{"compound": "ZnS1−xTex (x = 0.75)/InP heterojunction, coherently strained to (001)-oriented CdS0.5625Se0.4375", "method": "ML-HSE06+SOC", "remark": "this method failed a lab check", "VBM of ZnS0.25Te0.75 relative to InP [eV]": 0.2}